Learned estimates of DFT results for known or invented materials.

| Compound | Symmetry | System | Theory | Remark | Result |
|---|---|---|---|---|---|
| Y2AlW3O12 | C2/m | - | ML-r2SCAN | - | formation energy -2.83 eV per atom |
| CaZrO₃ | R3̄ | - | ML-r²SCANh | without LO-TO splitting | highest zone-center phonon frequency 664 cm⁻¹ |
| β-Al0.5In0.5GaO3/β-Al0.75In0.25GaO3 on β-Ga2O3(−201) | - | - | an ML model of a dielectric-dependent hybrid+SOC | this method failed a lab check | electron barrier from the first layer into the second 0.42 eV |
| Tm₂BiO₂ | P3̄m1 | - | ML-r²SCAN+rVV10 | - | bulk modulus 100 GPa |
| Ca₂ZnTe₃ | Cmc2₁ | tellurium antisite on the calcium site | ML-r²SCAN+rVV10 with HSE06 band edges | further charges may be stable | transition level above valence band (+1/0) 0.64 eV |
| ZnV3O8 | Iba2 | - | ML-r²SCAN+U and HSE06 | - | static dielectric constant 12.8 |
| amorphous Hf₀.₇₄Zr₀.₂₆O₁.₇₁N₀.₁₉ | - | - | ML-r²SCAN+rVV10 | a learned potential made the glass | Young's modulus 152 GPa |
| Rb4IrO4 | C2/m | (20-1) surface | ML-RPBE | - | adsorption energy of N by RPBE 1.65 eV |
| MnPd₉Sn₂ | P4/mmm | - | ML-r2SCAN | - | shear modulus 51 GPa |
| amorphous Zn64S36 oxide | - | - | ML-r²SCAN+rVV10 | a learned potential made the glass | density 4.24 g/cm³ |
| LiNO3 | Pnma | (010) surface, from the bulk band edges | ML-HSE06 | - | ionization potential 8.44 eV |
| Dy (101̄0) [P6₃/mmc] on a NiBr₂ (0001) [R3̄m] substrate | - | - | ML-r²SCAN+rVV10 with HSE06 band edges | this method failed a lab check; 4f levels left out | electron barrier 1.05 eV |
| GaHfAsO6 | P312 | neutral O vacancy, O-rich | ML-HSE06 | - | formation energy 3.80 eV |
| ordered Cu₃Ta₀.₂Nb₀.₈S₄ | C2 | - | ML-r²SCAN+rVV10 | - | bulk modulus 42.5 GPa |
| La₃SnSb₂ | Immm | single Sb ↔ La site swap, charge: 0 | ML-r2SCAN | - | energy to exchange two nearby atoms 4.60 eV |
| GaN (0001) with an ErH₂ overlayer | - | - | ML-r2SCAN | - | interface energy 0.79 J/m² |